* Pm-3m ScAl3(100) on Pm-3m BaSnO3(100): ML-r2SCAN+rVV10 (remark: this method failed a lab check) work of separation 2.88 J/m²
* RbMgScTe3 [P42/nnm, tetragonal]: ML-r2SCAN+rVV10 (remark: without LO-TO splitting) top optical phonon 308 cm⁻¹
* SiGe (78.125% Ge)/GeSn (6.25% Sn) heterostructure, pseudomorphic on Ge(001): ML-HSE06 + SOC (remark: this method failed a lab check) electron barrier from the first layer into the second -0.01 eV
* interface between Nb3Pb and a-Al2O3, with 2 O/nm² at the interface: ML-DFT (r2SCAN) (remark: a learned potential made the glass) unrelaxed work of separation 1.58 J/m²
* Cd0.125Zn0.875O/Mg0.3125Cd0.0625Zn0.625O on In0.25Al0.75N(10−10): ML-HSE06 + SOC (remark: this method failed a lab check) electron barrier from the first layer into the second 0.53 eV
* Zr4C2Bi (01-15) [R-3m, rhombohedral]: ML-DFT (r2SCAN) work function 3.60 eV
* rhombohedral TlBiTe2 (10-14) covered by hexagonal MoC (10-10): ML-r2SCAN+rVV10 with HSE06 band edges (remark: this method failed a lab check) electron barrier -0.28 eV
* hexagonal MoS2 (0001) on an orthorhombic Sr2Si (010) substrate: ML-r2SCAN+rVV10 (remark: this method failed a lab check) work of separation 0.79 J/m²
* CdGaO3 [R-3, rhombohedral]: ML-DFT (r2SCAN) mean electron mass 0.39 electron masses
* amorphous Fe63Sn37 oxynitride with 43% N: ML-r2SCAN with HSE06's shift (remark: a learned potential made the glass; this method failed a lab check) predicted Tauc gap 2.44 eV
* cubic RbMnF3 (111) covered by hexagonal Ti2AlN (0001): ML-r2SCAN+rVV10 with HSE06 band edges (remark: this method failed a lab check) electron barrier 2.49 eV
* Cd2SnGeP4 [I-4, tetragonal], indium at the cadmium position, Δμ at the growth limit of lowest defect ΔHf: ML-r2SCAN with HSE06 band edges (remark: further charges may be stable) formation energy with Fermi level in mid gap 0.04 eV
* GaAsP (12.5% P)/SiGe (53.125% Ge) heterostructure, pseudomorphic on Si(001): ML-HSE06 + SOC (remark: this method failed a lab check) hole barrier from the first layer into the second -0.13 eV
* YAl3(BO3)4 [R32], Be on B's site: ML-hybrid DFT (HSE06) (remark: further charges may be stable) transition level above valence band (0/-1) 1.04 eV
* Gd3Au4 (11-20) [R-3, rhombohedral]: ML-DFT (r2SCAN) surface energy 1.05 J/m²
* LaCuMnSe3 [P3], at 300 K: ML-DFT (r2SCAN) isotopically pure lattice thermal conductivity 1.02 W/(m K)